{"formula": "Li2BaMgBi2O8", "sg": "P-3, No. 147", "xc": "ML-r2SCAN", "electronic polarizability volume [Å³ per formula unit]": 22.3}
{"formula": "SrCu2O3", "sg": "Cmmm", "xc": "ML-HSE06", "electronic polarizability volume [Å³ per formula unit]": 10.6}
{"formula": "Ca3Ag2CO9", "sg": "P21", "xc": "ML-HSE06", "electronic polarizability volume [Å³ per formula unit]": 24.5}
{"formula": "LiMoO3Cl", "sg": "P21/m", "xc": "ML-HSE06", "electronic polarizability volume [Å³ per formula unit]": 9.5}
{"formula": "Ga2ZnMg2Lu4Te3S9", "sg": "P-1, No. 2", "xc": "ML-r²SCAN and r²SCAN+rVV10", "electronic polarizability volume [Å³ per formula unit]": 65.0}
{"formula": "Ba2GeSe3F2", "sg": "Pnma, No. 62", "xc": "ML-HSE06", "electronic polarizability volume [Å³ per formula unit]": 24.9}
{"formula": "Fr2Ba7In7Sb10", "sg": "P2/m", "xc": "ML-r²SCAN and r²SCAN+rVV10", "electronic polarizability volume [Å³ per formula unit]": 85}
{"formula": "MgB4O7", "sg": "Ama2, No. 40", "xc": "ML-HSE06", "electronic polarizability volume [Å³ per formula unit]": 8.2}